{"formula": "strontium vanadium palladium oxide (Sr3VPdO7)", "sg": "P-1, No. 2", "case": "Sr–V antisite pair, charge: 0", "xc": "ML-r2SCAN+U", "formation energy of a pair of neighbouring anti-site defects [eV]": 3.68}
{"formula": "intermetallic Ta3Bi2", "sg": "P4/m, No. 83", "case": "Bi–Ta antisite pair, charge: 0", "xc": "ML-DFT (r2SCAN)", "formation energy of a pair of neighbouring anti-site defects [eV]": 2.93}
{"formula": "cerium ruthenium phosphide (CeRuP)", "sg": "P6_3/mmc, No. 194", "case": "Ce–Ru antisite pair, charge: 0", "xc": "ML-DFT (r2SCAN)", "formation energy of a pair of neighbouring anti-site defects [eV]": 4.15}
{"formula": "Cu2GeTe3", "sg": "Imm2, No. 44", "case": "Cu–Ge antisite pair, charge: 0", "xc": "ML-DFT (r2SCAN)", "formation energy of a pair of neighbouring anti-site defects [eV]": 0.93}
{"formula": "Nb2Co", "sg": "I4/mcm", "case": "Co and Nb on each other's sites, charge: 0", "xc": "ML-DFT (r2SCAN)", "formation energy of a pair of neighbouring anti-site defects [eV]": 2.00}
{"formula": "intermetallic Pt3Sn", "sg": "Pm-3n, No. 223", "case": "Sn–Pt antisite pair, charge: 0", "xc": "ML-DFT (r2SCAN)", "formation energy of a pair of neighbouring anti-site defects [eV]": 1.91}
{"formula": "ordered Sr0.4Ca0.6AlSn", "sg": "Pm-3m, No. 221", "case": "Al–Sn antisite pair, charge: 0", "xc": "ML-DFT (r2SCAN)", "formation energy of a pair of neighbouring anti-site defects [eV]": 0.33}
{"formula": "GeLiO4Sc", "sg": "P4_122, No. 91", "case": "Li–Ge antisite pair, charge: 0", "xc": "ML-r2SCAN+U", "formation energy of a pair of neighbouring anti-site defects [eV]": 1.71}
{"formula": "intermetallic Zr3Al", "sg": "Pmmn, No. 59", "case": "Al–Zr antisite pair, charge: 0", "xc": "ML-DFT (r2SCAN)", "formation energy of a pair of neighbouring anti-site defects [eV]": 1.11}
{"formula": "intermetallic TaDy", "sg": "Fm-3m, No. 225", "case": "Dy–Ta antisite pair, charge: 0", "xc": "ML-DFT (r2SCAN)", "formation energy of a pair of neighbouring anti-site defects [eV]": 1.29}
{"formula": "AgNpTa3Te21TlV6", "sg": "Cmcm, No. 63", "case": "Tl–Np antisite pair, charge: 0", "xc": "ML-r2SCAN+rVV10", "formation energy of a pair of neighbouring anti-site defects [eV]": 1.16}
{"formula": "CoO21Sb6Ta2", "sg": "P2_1/c, No. 14", "case": "Ta–Co antisite pair, charge: 0", "xc": "ML-DFT (r2SCAN)", "formation energy of a pair of neighbouring anti-site defects [eV]": 1.43}
{"formula": "Be4CaO5", "sg": "I4/m", "case": "Ca and Be on each other's sites, charge: 0", "xc": "ML-DFT (r2SCAN)", "formation energy of a pair of neighbouring anti-site defects [eV]": 3.30}
{"formula": "ScAlSb2", "sg": "I-42d", "case": "Al and Sc on each other's sites, charge: 0", "xc": "ML-r2SCAN+rVV10", "formation energy of a pair of neighbouring anti-site defects [eV]": 0.49}
{"formula": "ordered In0.25Al0.75N", "sg": "P-43m, No. 215", "case": "Al–In antisite pair, charge: 0", "xc": "ML-DFT (r2SCAN)", "formation energy of a pair of neighbouring anti-site defects [eV]": -0.37}
{"formula": "LiOPuTe", "sg": "P4/nmm, No. 129", "case": "Li–Pu antisite pair, charge: 0", "xc": "ML-DFT (r2SCAN)", "formation energy of a pair of neighbouring anti-site defects [eV]": 2.21}
{"formula": "Ni3O6Si", "sg": "R3, No. 146", "case": "Ni–Si antisite pair, charge: 0", "xc": "ML-r2SCAN+U", "formation energy of a pair of neighbouring anti-site defects [eV]": 0.15}
{"formula": "PSi31Ti16", "sg": "C2, No. 5", "case": "Si–Ti antisite pair, charge: 0", "xc": "ML-DFT (r2SCAN)", "formation energy of a pair of neighbouring anti-site defects [eV]": 3.03}
{"formula": "BePo2Zn", "sg": "I-42d, No. 122", "case": "Be–Po antisite pair, charge: 0", "xc": "ML-DFT (r2SCAN)", "formation energy of a pair of neighbouring anti-site defects [eV]": 5.10}
{"formula": "cerium niobium telluride (CeNbTe)", "sg": "P4/nmm, No. 129", "case": "Nb–Te antisite pair, charge: 0", "xc": "ML-r2SCAN+rVV10", "formation energy of a pair of neighbouring anti-site defects [eV]": 3.22}
{"formula": "AlGaSn2", "sg": "P4mm", "case": "Sn and Ga on each other's sites, charge: 0", "xc": "ML-DFT (r2SCAN)", "formation energy of a pair of neighbouring anti-site defects [eV]": 0.16}
{"formula": "PtScTaO6", "sg": "P42nm", "case": "Sc and Ta on each other's sites, charge: 0", "xc": "ML-DFT (r2SCAN)", "formation energy of a pair of neighbouring anti-site defects [eV]": 0.14}
{"formula": "YCd2", "sg": "P6/mmm", "case": "Cd and Y on each other's sites, charge: 0", "xc": "ML-DFT (r2SCAN)", "formation energy of a pair of neighbouring anti-site defects [eV]": 1.84}
{"formula": "RaGdAgS3", "sg": "C2/m", "case": "S and Gd on each other's sites, charge: 0", "xc": "ML-r2SCAN+rVV10", "formation energy of a pair of neighbouring anti-site defects [eV]": 5.88}
{"formula": "AuScTe2", "sg": "Amm2", "case": "Sc and Au on each other's sites, charge: 0", "xc": "ML-DFT (r2SCAN)", "formation energy of a pair of neighbouring anti-site defects [eV]": 1.36}
{"formula": "YV5P3", "sg": "P21/m", "case": "V and Y on each other's sites, charge: 0", "xc": "ML-DFT (r2SCAN)", "formation energy of a pair of neighbouring anti-site defects [eV]": 2.98}
{"formula": "U3Al6Co6Ni6Ge4", "sg": "I-43d", "case": "Ge and U on each other's sites, charge: 0", "xc": "ML-DFT (r2SCAN)", "formation energy of a pair of neighbouring anti-site defects [eV]": 2.16}
{"formula": "intermetallic LaIn3Bi2", "sg": "C2/c, No. 15", "case": "Bi–La antisite pair, charge: 0", "xc": "ML-r2SCAN+rVV10", "formation energy of a pair of neighbouring anti-site defects [eV]": 1.39}
{"formula": "palladium platinum boride (PdPtB)", "sg": "P2_12_12_1, No. 19", "case": "Pt–B antisite pair, charge: 0", "xc": "ML-DFT (r2SCAN)", "formation energy of a pair of neighbouring anti-site defects [eV]": 2.58}
{"formula": "intermetallic Sc2PtZn", "sg": "Fm-3m, No. 225", "case": "Sc–Pt antisite pair, charge: 0", "xc": "ML-DFT (r2SCAN)", "formation energy of a pair of neighbouring anti-site defects [eV]": 2.71}
{"formula": "copper gold fluoride (CuAu2F8)", "sg": "P2_1/c, No. 14", "case": "Au–Cu antisite pair, charge: 0", "xc": "ML-DFT (r2SCAN)", "formation energy of a pair of neighbouring anti-site defects [eV]": 1.55}
{"formula": "vanadium manganese germanide (VMnGe)", "sg": "P-62m, No. 189", "case": "Mn–V antisite pair, charge: 0", "xc": "ML-DFT (r2SCAN)", "formation energy of a pair of neighbouring anti-site defects [eV]": 0.62}